Formula & Space group & System & Theory & Remark & Result \\
\hline
monoclinic Mg2SnS4 & P2/m & temperature: 300 & ML-r²SCAN+rVV10 & - & directionally averaged lattice thermal conductivity κl at 300 K for a monoisotopic composition (Peierls–Boltzmann equation, r2SCAN) 3 W/(m·K) \\
Pm-3m LaSn3 (110) contact to I-42d CuAlS2 (101), fit 2 & - & - & ML-r²SCAN+rVV10 with HSE06 band edges & this method failed a lab check & n-type SBH 1.5 eV \\
CoPtO2 & R-3m & O migration by the vacancy mechanism, path: the easiest & ML-r²SCAN+U on a learned potential's paths & - & barrier height for migration 4.5 eV \\
P-4m2 Si3Ge(110) [diamond structure (100)] on P-3m1 PtTe2(0001) & - & - & ML-r²SCAN+rVV10 & this method failed a lab check & work of separation W_sep 1.0 J m-2 \\
trigonal NiAs2 (01-11) surface & P-3m1 & - & ML-r2SCAN & - & WF 4.8 eV \\
monoclinic Sc8RhZn2 & C2/m & - & ML-r2SCAN & - & bare plasma frequency ωpl 1.6 eV \\
hexagonal Ag2CuGe & P63/mmc & - & ML-HSE06 & - & estimated Eg 0.0 eV \\
Ru2ZrSn & I4/mmm & (213) surface & ML-r2SCAN & - & WF 3.7 eV \\
monoclinic InAl2P3 & Cc & H interstitial defect (H_i), at the chemical potential limit most favorable to the defect & ML-r²SCAN with HSE06 band edges & further charges may be stable & E_form (EF at midgap) 1.9 eV \\
monoclinic K2Th2SnTe6 (100) surface & C2/m & - & ML-r²SCAN+rVV10 & - & IP 4.1 eV \\
amorphous Zn54Ga36W10 oxide & - & - & ML-r²SCAN+rVV10 & a learned potential made the glass & E-modulus 86 GPa \\
melt-quenched amorphous SiLaAlOxNy (Si:La:Al = 36:35:29, O:N = 92:8) & - & - & ML-r2SCAN & a learned potential made the glass & estimated electronic band gap taking tail states into account 3.8 eV \\
Li2Y2ScAlTa2N8 & P-4 & - & ML-PBE0 & - & estimated Eg 3.1 eV \\
Ia-3 Dy2O3 (110)/Pnma YScO3 (100) interface & - & - & ML-r²SCAN+rVV10 with HSE06 band edges & 4f levels left out & valence band offset ΔEv (positive if lower in YScO3) 0.2 eV \\
ZnTe (001) with a ScGa overlayer & - & - & ML-r²SCAN with HSE06 band edges & this method failed a lab check & n-type SBH 1.0 eV \\
monoclinic NaPb2LaSe4 & P21/c & - & ML-r2SCAN & - & high-frequency relative permittivity 9 \\